Estimated by a model fitted to DFT

Compound & Theory & Remark & Result \\
\hline
CsCl-type LiTl(110)/monoclinic MgV$_2$O$_6$(001) & estimated r²SCAN+rVV10 & this method failed a lab check: work of separation & work of interfacial separation 0.85 J/m^2 \\
hexagonal Be(10$\bar{1}$1)/cubic LaMg$_2$(111) & estimated r²SCAN+rVV10 & - & work of interfacial separation 2.3 J/m^2 \\
Fm-3m SnTe(111) on P21 Te2O5(100) & estimated r²SCAN+rVV10 & - & work of interfacial separation 1.48 J/m^2 \\
Sb(0001) on Li2SiO3(100) (lithium metasilicate structure) & estimated r²SCAN+rVV10 & this method failed a lab check: a work of adhesion's change between two substrates & work of separation (WoS) 0.22 J/m^2 \\
I41md NbAs(001) on Pm-3m Ti3AlC(111) & estimated r²SCAN+rVV10 & - & work of interfacial separation 4.14 J/m^2 \\
Pm-3m YbIn(100) on Cmc21 Ge2ON2(110) & estimated r²SCAN+rVV10 & this method failed a lab check: work of separation & work of interfacial separation 2.91 J/m^2 \\
RuAl(110) on Ti-ended Ti2GaC(0001) (211 MAX structure) & estimated r²SCAN+rVV10 & this method has passed no lab check, and failed one on pairs that react & work of separation (WoS) 5 J/m^2 \\
orthorhombic La$_3$TaO$_7$(110)/trigonal MgBr$_2$(0001) & estimated r²SCAN+rVV10 & - & work of interfacial separation 0.29 J/m^2 \\
cubic RhSi(110)/rhombohedral Ni$_3$C(10$\bar{1}$4) & estimated r²SCAN+rVV10 & - & work of interfacial separation 4.47 J/m^2 \\
hexagonal ScB$_2$(11$\bar{2}$0)/fcc Cu(111) & estimated r²SCAN+rVV10 & - & work of interfacial separation 3.43 J/m^2 \\
TiAl(101)/B-terminated HfB$_2$(0001) (aluminium diboride type) stack & estimated r²SCAN+rVV10 & this method has passed no lab check, and failed one on pairs that react & work of separation (WoS) 5.35 J/m^2 \\
Im-3m W(111) on P213 PdGa(111) & estimated r²SCAN+rVV10 & - & work of interfacial separation 4.27 J/m^2 \\
R-3m PtCoO2(0001) on Pbca PdS2(001) & estimated r²SCAN+rVV10 & this method failed a lab check: work of separation & work of interfacial separation 3.03 J/m^2 \\
P4/mmm NbRu(101) on I41/amd Mo2N(001) & estimated r²SCAN+rVV10 & - & work of interfacial separation 4.43 J/m^2 \\
monoclinic Pt$_6$Si$_5$(001)/cubic FeRh(111) & estimated r²SCAN+rVV10 & - & work of interfacial separation 3.77 J/m^2 \\
CsCl-type NdCd(111)/β-Ta$_2$N(0001) & estimated r²SCAN+rVV10 & - & work of interfacial separation 3.53 J/m^2 \\
Sb(0001)/GeO$_2$(101) (rutile structure) stack & estimated r²SCAN+rVV10 & this method failed a lab check: a work of adhesion's change between two substrates & work of separation (WoS) 0.38 J/m^2 \\
tetragonal ZrO$_2$(001)/cubic BaF$_2$(111) & estimated r²SCAN+rVV10 & - & work of interfacial separation 1.34 J/m^2 \\
orthorhombic Cu$_3$Sn(021)/hexagonal NdGa$_2$(0001) & estimated r²SCAN+rVV10 & - & work of interfacial separation 2.42 J/m^2 \\
Fm-3m PtIn2(111) on F-43m CuBr(110) & estimated r²SCAN+rVV10 & this method failed a lab check: work of separation & work of interfacial separation 0.73 J/m^2 \\
orthorhombic Hf$_3$AlN(001)/hexagonal Sc$_2$O$_2$S(0001) & estimated r²SCAN+rVV10 & this method failed a lab check: work of separation & work of interfacial separation 1.76 J/m^2 \\
cubic LiCl(100)/cubic Ar(100) & estimated r²SCAN+rVV10 & - & work of interfacial separation 0.14 J/m^2 \\
Pm-3m K3AuO(100) on Fm-3m LiBr(100) & estimated r²SCAN+rVV10 & - & work of interfacial separation 0.3 J/m^2 \\
cubic Ca$_3$SnO(110)/trigonal GeO$_2$(10$\bar{1}$1) & estimated r²SCAN+rVV10 & - & work of interfacial separation 2.57 J/m^2 \\
bcc Na(111)/monoclinic Gd$_3$BiO$_3$(20$\bar{1}$) & estimated r²SCAN+rVV10 & this method failed a lab check: work of separation & work of interfacial separation 1.17 J/m^2 \\
tetragonal CdZnTe$_2$(112) [zincblende (110)]/rock-salt NaI(110) & estimated r²SCAN+rVV10 & - & work of interfacial separation 0.48 J/m^2 \\
Pnma Pt2Ge3(001) on Pmmn Cu3Sn(001) & estimated r²SCAN+rVV10 & - & work of interfacial separation 1.69 J/m^2 \\
I4/mmm TiAl3(001) on C2/m TiO(20-1) & estimated r²SCAN+rVV10 & - & work of interfacial separation 2.55 J/m^2 \\
cubic LaZn(100)/C49 ZrSi$_2$(021) & estimated r²SCAN+rVV10 & - & work of interfacial separation 2.59 J/m^2 \\
hexagonal MgB$_2$(10$\bar{1}$0)/bcc Na(110) & estimated r²SCAN+rVV10 & - & work of interfacial separation 1.47 J/m^2 \\
Pnma YScO3(001) on Pnma NdGaO3(001) & estimated r²SCAN+rVV10 & - & work of interfacial separation 3.22 J/m^2 \\
B2 YAg(111)/orthorhombic BiTi$_8$O$_7$(010) & estimated r²SCAN+rVV10 & - & work of interfacial separation 1.85 J/m^2 \\